Surrogate-model predictions

According to surrogate r2SCAN+rVV10, Sr2SnS4(010) with a PbF2(110) overlayer has a work of separation of 0.77 J/m². According to surrogate r2SCAN+rVV10, P2/c ScTaO4(010) on Fm-3m CaTe(100) has a work of separation of 0.69 J/m². According to surrogate r2SCAN+rVV10, AlInP2(100) [zincblende (110)] with a MgPd(100) overlayer (remark: this method failed a lab check: work of separation) has a work of separation of 2.42 J/m². According to surrogate r2SCAN+rVV10, InTaO4(010) with an YbPd(110) overlayer (remark: this method failed a lab check: work of separation) has a work of separation of 2.13 J/m². According to surrogate r2SCAN+rVV10, TiAl(110) with a MoB2(10-14) overlayer has a work of separation of 3.45 J/m². At the surrogate r2SCAN+rVV10 level, SiO2(001) [P41212] with an AgYTe2(100) overlayer shows a work of separation of 1.48 J/m². According to surrogate r2SCAN+rVV10, trigonal SiO2(10-10) with a V(110) overlayer (remark: this method failed a lab check: work of separation) has a work of separation of 3.65 J/m². At the surrogate r2SCAN+rVV10 level, Ba2ZrS4(001) with a Cu2WS4(001) overlayer shows a work of separation of 0.28 J/m². At the surrogate r2SCAN+rVV10 level, rhombohedral Ga2O3(10-11) with a Ge2ON2(010) overlayer shows a work of separation of 2.32 J/m². According to surrogate r2SCAN+rVV10, In(101) with a LaMg(111) overlayer has a work of separation of 1.95 J/m². According to surrogate r2SCAN+rVV10, P63/mmc Ho(0001) on Cmce KO(110) (remark: this method failed a lab check: work of separation) has a work of separation of 2.88 J/m². At the surrogate r2SCAN+rVV10 level, P21/c Co2Al9(001) on P4/mmm CoPt(001) shows a work of separation of 5.77 J/m². According to surrogate r2SCAN+rVV10, I4/m Ti5Se4(110) on Fm-3m CaSe(100) (remark: this method failed a lab check: work of separation) has a work of separation of 0.46 J/m². At the surrogate r2SCAN+rVV10 level, Fm-3m Cu(111) on Pm-3m HoTl(110) shows a work of separation of 2.57 J/m². According to surrogate r2SCAN+rVV10, P-3m1 TiSe2(0001) on C2/c CaAl4O7(100) (remark: this method failed a lab check: work of separation) has a work of separation of 0.33 J/m². According to surrogate r2SCAN+rVV10, TiIr3(110) with a Pt3Ge(211) overlayer has a work of separation of 4.75 J/m². At the surrogate r2SCAN+rVV10 level, AlAs(100) with a Pd(100) overlayer (remark: this method failed a lab check: work of separation) shows a work of separation of 3.6 J/m². At the surrogate r2SCAN+rVV10 level, Au(111) on Si3N4(10−10) (β-silicon nitride structure) (remark: this method failed its lab check) shows a work of separation of 1.37 J/m². According to surrogate r2SCAN+rVV10, P63/mmc V2AlC(0001) on I4/mmm K2HgO2(001) (remark: this method failed a lab check: work of separation) has a work of separation of 0.67 J/m². At the surrogate r2SCAN+rVV10 level, CuRhO2(01-12) with a monoclinic Ga2O3(100) overlayer shows a work of separation of 2.17 J/m². At the surrogate r2SCAN+rVV10 level, InSb(111)A with a NbTe4(111) overlayer (remark: this method failed a lab check: work of separation) shows a work of separation of 1 J/m². At the surrogate r2SCAN+rVV10 level, the Li2SiO3(100)–Mg(0001) interface (remark: this method failed a lab check: a work of adhesion's change between two substrates) shows a work of separation of 0.46 J/m². At the surrogate r2SCAN+rVV10 level, VN(100) with a Ti5Si4(001) overlayer shows a work of separation of 2.84 J/m². At the surrogate r2SCAN+rVV10 level, CaTiO3(001) with a NbIr(100) overlayer (remark: this method failed a lab check: work of separation) shows a work of separation of 2.68 J/m². According to surrogate r2SCAN+rVV10, LuNiSb(110) with a TiN(100) overlayer (remark: this method failed a lab check: work of separation) has a work of separation of 1.47 J/m². According to surrogate r2SCAN+rVV10, TaSi2(10-11) with a ThN(100) overlayer has a work of separation of 2.19 J/m². At the surrogate r2SCAN+rVV10 level, Dy(0001) with a Nb3Ge(111) overlayer shows a work of separation of 3.15 J/m². At the surrogate r2SCAN+rVV10 level, AlGaN2(100) [wurtzite (11-20)] with a Nb5Si3(101) overlayer (remark: this method failed a lab check: work of separation) shows a work of separation of 2.87 J/m². According to surrogate r2SCAN+rVV10, Ba3MgNb2O9(11-20) with an Ar(110) overlayer has a work of separation of 0.21 J/m². According to surrogate r2SCAN+rVV10, the TiC(001)–Mo(110) interface (remark: this method has passed no lab check, and failed one on pairs that react) has a work of separation of 3.9 J/m². According to surrogate r2SCAN+rVV10, ZnTe(110) with a VB2(10-12) overlayer (remark: this method failed a lab check: work of separation) has a work of separation of 1.77 J/m². At the surrogate r2SCAN+rVV10 level, LaOBr(001) with a Cs(110) overlayer (remark: this method failed a lab check: work of separation) shows a work of separation of 0.37 J/m².